Approximate values from a learned model for materials that may not exist:

Formula & Space group & Case & Theory & Remark & (0/-) defect level above the top of the valence band [eV] \\
\hline
triclinic CsSnSe3 & P-1, triclinic & antimony at the selenium position & ML-DFT-HSE06 & further charges may be stable & 1.49 \\
Sr3Ga2P4 & C2/c & Si on P's site & ML-r²SCAN with HSE06 band edges & further charges may be stable & 0.46 \\
tetragonal Be2GeSiP4 & I-4, tetragonal & barium at the germanium position & ML-r²SCAN with HSE06 band edges & further charges may be stable & 0.63 \\
cubic Li3VS4 & P-43m, cubic & fluorine at the sulfur position & ML-r²SCAN+rVV10 with HSE06 band edges & further charges may be stable & 3.02 \\
orthorhombic Cd4Te3S & Pmm2, orthorhombic & antimony at the sulfur position & ML-r²SCAN+rVV10 with HSE06 band edges & further charges may be stable & 0.57 \\
TeO2 & Pbca & Sn on Te's site & ML-DFT-HSE06 & further charges may be stable & 1.95 \\
Ba2Li4SnGeSe4S4 & Cm & Li on Ba's site & ML-DD-RSH-CAM & further charges may be stable & 0.87 \\
orthorhombic Ba(OH)Br & Pnma, orthorhombic & hydrogen antisite on the oxygen site & ML-DD-RSH-CAM & further charges may be stable & 6.03 \\